Cs4AuBr3 (space group Cmmm) | ML-r2SCAN+rVV10 | distance to the next valence band 0.901 eV
Ag6P2RuSe10 (space group P31c) | ML-r2SCAN meta-GGA | distance to the next valence band 0.004 eV
LiInSe3O8 (space group P3m1) | ML-r2SCAN+U | distance to the next valence band 0.004 eV
Sc3GaTe6 (space group Cmc2_1) | ML-r2SCAN+rVV10 | distance to the next valence band 0.092 eV
PbUB2O7 (space group Pbcm) | ML-r2SCAN meta-GGA | distance to the next valence band 0.005 eV
Ga3O2F5 (space group Pnma) | ML-r2SCAN meta-GGA | distance to the next valence band 0.001 eV
Tl14O20(SO4) (space group Cm) | ML-r2SCAN meta-GGA | distance to the next valence band 0.004 eV
K2AsHCl6 (space group P1) | ML-r2SCAN+rVV10 | distance to the next valence band 0.589 eV
GeSe2F12 (space group Pnnm) | ML-r2SCAN+rVV10 | distance to the next valence band 0.001 eV
K6O2S (space group C2/m) | ML-r2SCAN+rVV10 | distance to the next valence band 0.006 eV
C8H12O8La (space group P-42_1c) | ML-r2SCAN+rVV10 | distance to the next valence band 0.001 eV
C38H34Br2As2Pd (space group P-1) | ML-r2SCAN+rVV10 | distance to the next valence band 0.062 eV
C20H20N6NiO10 (space group P-1) | ML-r2SCAN+rVV10 | distance to the next valence band 0.242 eV
Sn2As2Se5 (space group P-3m1) | ML-r2SCAN+rVV10 | distance to the next valence band 0.590 eV
C10H18As2O7Li (space group P-1) | ML-r2SCAN+rVV10 | distance to the next valence band 0.074 eV
ordered Rb0.8K0.2At (space group P-1) | ML-r2SCAN+rVV10 | distance to the next valence band 0.002 eV